Estimates, from a fitted model

Columns: ML-estimated highest optical mode frequency [cm⁻¹]; ML-estimated bulk modulus [GPa]
K3Ga2As3: 260 26.5
SrBrO: 630 33.8
Li0.94Ag0.06F: 440 63
YbGeSe3: 280 42.4
GdIn3Se0.02S5.98: 340 69
LuSbO4: 780 171
EuH1.96N0.02: 1200 38.5
Ba2MgCrO6: 770 115
V2S5: 550 40.8
RbS0.1I0.9O4: 950 22.1
K6S2O7: 980 29.6
LiCuC2: 2000 39.7
Pb0.4Sn0.4In0.184Ge0.016Te [Fm-3m]: 49 38.0
SrZrAl6Ge6O24: 980 119
ZrNF: 680 167
Nd0.67Se1.8Te0.2: 230 51